# Learned estimates of DFT results for possibly hypothetical materials (not first-principles results)

## NiTiWO6 in P-31c
ML-r²SCAN+U results
vibrational free energy (50 K): 72.1 meV/atom

## Nb5Fe6 in P63/mcm
ML-r²SCAN results
vibrational free energy (50 K): 34.5 meV/atom

## antimony pentafluoride (SbF5) in C2/c
ML-r²SCAN+rVV10 results
vibrational free energy (50 K): 57.6 meV/atom

## Sr4CdCu4MoO10 in P21/m
ML-r²SCAN results
vibrational free energy (50 K): 51.0 meV/atom

## Ca5O(AsO4)3 in P63/m
ML-r²SCAN results
vibrational free energy (50 K): 67.7 meV/atom

## lithium indium selenide (LiInSe2) in I4/mcm
ML-r²SCAN+rVV10 results
vibrational free energy (50 K): 30.1 meV/atom

## ordered Sm2Sn0.75Ge0.25SO4 in P-1
ML-r²SCAN results
vibrational free energy (50 K): 55.3 meV/atom

## Sr2CrSbO6 in P21/m
ML-r²SCAN+U results
vibrational free energy (50 K): 61.5 meV/atom

## Ba3BiO3Cl3 in Pnma
ML-r²SCAN+rVV10 results
vibrational free energy (50 K): 33.6 meV/atom

## zircon-type lanthanum orthophosphate
ML-r²SCAN results
vibrational free energy (50 K): 85.3 meV/atom

## tellurium monoxide (TeO) in P1
ML-r²SCAN+rVV10 results
vibrational free energy (50 K): 45.9 meV/atom

## Ba4V6InS16 in P-3m1
ML-r²SCAN results
vibrational free energy (50 K): 37.2 meV/atom